1. Na₂MgCl₄ [Imma, no. 74]: ML-r2SCAN+rVV10 predicted band gap 5.7 eV
2. RbMnSnBiSe2I4 [C2/m]: ML-HSE electronic permittivity 6.3
3. Sc₂SnTe₄(0 0 1) surface [C2/m, no. 12]: ML-r2SCAN+rVV10 surface energy 0.3 J/m2
4. ZrW2N4 [Pbcn]: ML-r²SCAN mean electron mass 0.7 m_e
5. orthorhombic Co₂Si (100)/orthorhombic Zn₂SnO₄ (100) [spinel (110)]: ML-r2SCAN+rVV10 with HSE06 band edges (remark: this method failed a lab check) electron barrier 0.2 eV
6. Cr₆Si₅ [Ibam, no. 72]: ML-r²SCAN shear modulus 122 GPa
7. Pb(111) on Bi2O3(−101) (bismite structure): ML-r2SCAN+rVV10 with HSE06 band edges electron barrier 1.4 eV
8. amorphous Ge25Ag29S37Se9: ML-r2SCAN+rVV10 (remark: a learned potential made the glass) Young's modulus 38 GPa
9. CuAsO₄ [C2/m, no. 12], Hᵢ: ML-r2SCAN+rVV10 with HSE06 band edges (remark: further charges may be stable) transition level above valence band (+1/0) 1.5 eV
10. ThMoC2 [Pnma]: ML-r²SCAN shear modulus 118 GPa
11. ZrBeB(1 1 0) surface [I4₁md, no. 109]: ML-r²SCAN surface energy 2.7 J/m2
12. SrZnAl₂S₅ [P2₁, no. 4]: ML-r²SCAN electronic permittivity by r2SCAN 4.6
13. junction between YLu₀.₇₅Ga₀.₂₅O₃ and Pb₀.₅Ca₀.₅SnO₃, (001) orientation, at the in-plane lattice constant of BaSn₀.₂₅Ti₀.₇₅O₃: an ML model of a dielectric-dependent hybrid+SOC (remark: this method failed a lab check) hole barrier from the first layer into the second -0.3 eV
14. AuPdGe [P2₁/m, no. 11]: ML-r²SCAN predicted band gap 0.0 eV
15. PdS₂ monolayer/Co (101̄0): ML-r2SCAN+rVV10 unrelaxed work of separation 2.9 J/m²
16. CrSeO4·3H2O [Cc]: ML-r2SCAN+U bulk modulus 37 GPa
17. Sr₃Mo/a-SiO₂ stack: ML-r²SCAN (remark: a learned potential made the glass) unrelaxed work of separation 3.0 J/m²
18. CsPaFe₂₉O₃₅ [Cmce, no. 64], evaluated at temperature T = 300 K: ML-r2SCAN+U isotopically pure lattice thermal conductivity 5 W/(m K)
19. elemental tin [P6₃/mmc, no. 194], Ru as a dilute alloying solute: ML-r²SCAN heat of solution from its element 1.8 eV
20. a-Ta₀.₆₃La₀.₁₅Si₀.₁₅Li₀.₀₇O₂.₁₃₅: ML-r2SCAN+rVV10 (remark: a learned potential made the glass) density 6.6 g/cm³
21. aluminum trifluoride [P6₃/m, no. 176], S_F: ML-r2SCAN with HSE06 band edges (remark: further charges may be stable) transition level above valence band (+1/0) 3.8 eV
22. ZrRh₂SiSb₂ [P4̄m2, no. 115]: ML-r2SCAN+rVV10 predicted band gap 0.0 eV
23. C28H38Cl2Cu2N2Rh2PtSe2 [P-1]: ML-r2SCAN+rVV10 energy of formation -0.1 eV/atom
24. Y₁₂Co₁₈TeSe₂Cl₂₄ [Amm2, no. 38]: ML-GGA-PBEsol bulk modulus 34 GPa